Machine-learning estimates, not calculations

At the ML-estimated HSE06 level, a beryllium interstitial paired with a sodium atom at an interstitial site in wurtzite AlN (P63mc) shows an energy gain upon Be_i(0) + Na_i(+1) → Be_i–Na_i(+1) of 0.43 eV.
At the estimated HSE06 level, Ti on the Zr sublattice in the first coordination shell of a single Na interstitial in monoclinic ZrO2 shows an energy gain upon Ti_Zr(0) + Na_i(+1) → Ti_Zr–Na_i(+1) of 0.36 eV.
According to estimated HSE06, a Fe atom at an interstitial site paired with a Si_i interstitial in c-Si has a pair binding energy (Fe_i(0) + Si_i(-1) → Fe_i–Si_i(-1)) of 1.55 eV.
According to ML-estimated HSE06, an extra, interstitial O atom beside a Si atom occupying an In site in zinc-blende InP has a charge-neutral pair binding energy of 0.45 eV.
According to surrogate DFT-HSE06, Mg on Sn's site next to interstitial vanadium (V, which isn't a vacancy) in rutile SnO2 (P42/mnm) has an association energy (> 0 is attractive) for Fermi energy at the conduction band edge of 2.33 eV.
According to ML-HSE06, Si at a site normally held by O next to the H interstitial in α-Al2O3 has an equilibrium binding energy at mid-gap of 2.17 eV.
According to surrogate HSE06, an Ag_Ga substitution paired with Sn substituting for In in In0.5Ga0.5As, with In and Ga in alternate (001) planes (the real alloy is mostly random) has a neutral complex dissociation energy of 0.83 eV.
According to ML-HSE06, a Ba atom occupying a Ga site next to substitutional Fe on the Ga sublattice in β-Ga2O3 has a reaction energy gain for Ba_Ga(-1) + Fe_Ga(0) → Ba_Ga–Fe_Ga(-1) of 0.11 eV.
At the ML-estimated HSE06 level, the first-neighbour pair formed by interstitial Ge and a single B atom replacing Si in zinc-blende SiGe (an ordered alloy) shows a Fermi-level-dependent binding energy at the conduction band's bottom of 0.54 eV.
According to ML-HSE06, a complex of Cl replacing a C atom and a F atom at an interstitial site in 3C-SiC has a complex binding energy for total charge +1 of 1.63 eV.
At the ML-estimated HSE06 level, the nearest-neighbour pair of the F interstitial and an interstitial Na atom in C (Fd-3m) shows a binding energy (positive if they attract) (Fermi level at the valence band's top) of 1.62 eV.
According to ML-predicted HSE06, a C atom occupying a F site paired with Ge substituting for Ca in CaF2 (Fm-3m) has a binding energy (positive if they attract) (C_F(0) + Ge_Ca(0) → C_F–Ge_Ca(0)) of 3.77 eV.
According to ML-predicted HSE06, La on the Y sublattice paired with a vacant O site at nearest-neighbour distance in bixbyite Y2O3 has a stabilization energy of the pair in La_Y(-1) + v_O(-1) → La_Y–v_O(-2) of 0.24 eV.
According to estimated HSE06, substitutional P on the B site immediately neighbouring the O_N substitutional defect in h-BN (P63/mmc) has a fixed-charge binding energy for O_N(+1) + P_B(0) → O_N–P_B(+1) of 1.35 eV.
According to ML-estimated HSE06, Sn on the Zn sublattice immediately neighbouring the In_Zn substitutional defect in zinc-blende ZnSe (F-43m) has a binding energy for all-neutral constituents of 0.17 eV.
According to ML-estimated HSE06, Si on the Mo site next to a Mo vacancy in 2H-MoS2 has an association energy for Si_Mo(-1) + v_Mo(-1) → Si_Mo–v_Mo(-2) of 0.93 eV.